Rough figures, taken from calculations and perturbed at random

Formula  Symmetry  Case  Functional  Charge-state transition level (−1/+1) referenced to the VBM [eV]
o-hafnium dioxide  Pca21, #29  H(i)-O(i) pair  approximate HSE06  1.79